Estimated by a model fitted to DFT

Calculations on a tetragonal Th2N2Te(103)/cubic BP(110) stack with estimated r2SCAN+rVV10 yield a work of separation W_sep of 1.31 J m-2.
Calculations on Pm-3m Ni3Si(110) on Cmcm TiSi2(021) with estimated r2SCAN+rVV10 yield a work of separation W_sep of 4.42 J m-2.